Machine-learned estimates follow: all values approximate what the named method would give, and none is a calculation or measurement. Some random noise has been added.

Next is Au on Ge's site next to Li on Ge's site in zinc-blende SiGe (F-43m, an ordered alloy), where ML-predicted DFT-HSE06 puts the binding energy (energy cost of separating the pair) for neutral pair from neutral constituents at about 0.55 eV.
Using ML-predicted DFT-r2SCAN, we find that the dopant segregation energy for an extra palladium atom between lattice sites at the interface that Si(111) forms with Ni$_3$Sb (remark: an idealized interface) is -1.5 eV.
The segregation energy (minimum dopant energy over interface sites minus its energy within the semiconductor) that ML-predicted DFT-r2SCAN assigns to an interface between Y$_5$Ge$_3$ and Si(111) containing a single nitrogen atom replacing Si (remark: an idealized interface) is about -3.81 eV.
The interfacial segregation energy (energy at the preferred interface site, taking the semiconductor interior as zero) that ML-predicted DFT-r2SCAN assigns to interstitial nitrogen sitting between the Hf$_5$Si$_3$ film and the Ge(111) surface (remark: an idealized interface) is -2.98 eV.
Turning to an interface between a-Hf$_{0.5}$Zr$_{0.5}$O$_{1.45}$N$_{0.36}$ and Si(001) containing sulfur substituting for Si (remark: an idealized interface; a learned potential made the glass), the ML-predicted DFT-r2SCAN interface segregation energy (referenced to the dopant inside the semiconductor, negative if the best interface site attracts it) amounts to -1.9 eV.
What does ML-predicted DFT-HSE06 give for the binding energy (positive if they attract) (between neutral defects) of a complex of a Mn interstitial defect and Cu incorporated on the Si sublattice (Mn_i–Cu_Si) in 4H-carborundum (P6_3mc, no. 186)? about 4.0 eV.
The value we adopt for the ML-predicted DFT-r2SCAN dopant segregation energy (positive if the dopant prefers the semiconductor interior to every interface site) of the Yb (fcc)/SiGe(001) heterointerface hosting an interstitial cobalt atom (remark: an idealized interface) is -1.29 eV.
Modelling copper at an interstitial site located at the Si(111)/Nb$_3$Ge boundary (remark: an idealized interface) with ML-predicted DFT-r2SCAN, one finds that the interfacial segregation energy is about -1.60 eV.
Evaluating the association energy for neutral defects (positive = bound) for a Ca atom occupying a Ge lattice site neighboring an interstitial F atom in zinc blende SiGe (ordered arrangement of the alloy atoms) with ML-predicted DFT-HSE06 gives about 2.46 eV.
Density functional theory with ML-predicted DFT-HSE06 puts the association energy (neutral pair from neutral constituents, positive means attraction) for Ca on Si's site next to Y on Si's site in diamond cubic Si (Fd-3m) at 2.75 eV.
Evaluating the segregation energy (negative when the best interface site is more stable than a site inside the semiconductor) for the Zr$_2$Si/SiGe(110) heterointerface hosting beryllium at a site normally held by Si (remark: an idealized interface) with ML-predicted DFT-r2SCAN gives about -1.5 eV.
Method: ML-predicted DFT-HSE06; property: binding energy (positive if they attract) (between neutral defects); structure: a vacancy of Sn next to interstitial Ag in alpha-SnO (P4/nmm); value: about 1.0 eV.
Going by ML-predicted r²SCAN+rVV10, the relaxed separation work for an overlayer of Ir(001) on Al$_2$O$_3$(0001) (corundum structure) with hydrogen at an areal density of 10.2 nm^-2 at the buried interface (remark: this method failed a lab check: a work of adhesion's change between two substrates) should be about 1.0 J/m2.
Method: ML-predicted DFT-HSE06; property: binding energy (positive if they attract) (between neutral defects); structure: the (Ru_i–As_Si) defect complex in zincblende SiGe (#216, compositionally ordered alloy); value: 0.4 eV.
In the case of the sulfur interstitial at the interface of AuSn on Si(001) (remark: an idealized interface), the interfacial dopant segregation energy from ML-predicted DFT-r2SCAN is -4.1 eV.
At the ML-predicted DFT-HSE06 level, the E_b for neutral pair from neutral constituents (energy cost of separating the pair) for Al(i)–Pt(i) in beta-Ga2O3 (C2/m) is about 1.25 eV.
Based on ML-predicted DFT-HSE06, the pair binding energy (energy of the isolated neutral defects minus that of the neutral pair) for the product of an added tungsten atom on top of the layer falling into a vacant W site in WS$_2$ monolayer is estimated at 7.3 eV.
